Estimated by a model fitted to DFT

estimated r2SCAN+rVV10 run on R-3m NaInS2(10-14) on I41/amd TiO2(112) finished: work of separation W_sep = 0.73 J/m^2